Within ML-r2SCAN, C9H12O5 in P21 is found to have a hole mass of 11 m_e. Within ML-r2SCAN, Mo$_2$TlKO$_8$ in P$\bar{3}$ is found to have a hole mass of 5 m_e.